{"formula": "Ca3Tl6Po4Te2", "sg": "I4/mcm", "xc": "ML-r²SCAN+rVV10", "hole effective mass m_h* [mₑ]": 0.245}
{"formula": "AgNpSbS₄", "sg": "Imma", "xc": "ML-r²SCAN+rVV10", "hole effective mass m_h* [mₑ]": 0.92}
{"formula": "CsLi₃PbO₄", "sg": "P1̄", "xc": "ML-r2SCAN meta-GGA", "hole effective mass m_h* [mₑ]": 5.5}
{"formula": "K₂Na₂Sb₃RuO₈", "sg": "C2/c", "xc": "ML-r2SCAN meta-GGA", "hole effective mass m_h* [mₑ]": 9.2}
{"formula": "RbSrScBr₆", "sg": "P3̄1c", "xc": "ML-r²SCAN+rVV10", "hole effective mass m_h* [mₑ]": 7.1}
{"formula": "Y₄Be₃Cu₂SiS₁₂", "sg": "Fd3̄m", "xc": "ML-r2SCAN meta-GGA", "hole effective mass m_h* [mₑ]": 1.19}
{"formula": "AcVRuO₆", "sg": "P312", "xc": "ML-r²SCAN+U", "hole effective mass m_h* [mₑ]": 3.4}
{"formula": "KNaCr₂C₄O₁₂", "sg": "P2", "xc": "ML-r²SCAN+U", "hole effective mass m_h* [mₑ]": 12.0}